Estimates, from a fitted model

# ML-estimated bandgap [eV]; ML-estimated Young's modulus [GPa]; ML-estimated volume per atom [Å³]; ML-estimated bulk modulus [GPa]
NaEuPS4, 2.4 36.2 24 29.0
thallium indium aluminum sulfide TlIn₀.₉₄Al₀.₀₆S₂, 2.4 38.3 25 32.4
RbTm(SO4)2, 7.5 54 14.3 39.6
potassium sodium telluride K₀.₈Na₀.₂Te, 1.2 19.2 40 14.8
strontium barium oxide SrBa₅O₆, 4.1 99 20 77
intermetallic CsAu₀.₈₅Pd₀.₁₅, 1.8 19.1 38 15.9
AgSb0.6As0.4S2, 1.9 30.3 22 28.1
RbLaSiS₄, 3.9 36.4 26 25.8